# Learned estimates of DFT results for materials that may not exist

Fe<sub>84</sub>Pt<sub>12</sub>P<sub>4</sub> amorphous alloy; ML-DFT (r2SCAN) (remark: a learned potential made the glass); bond length (mean) 2.615 Å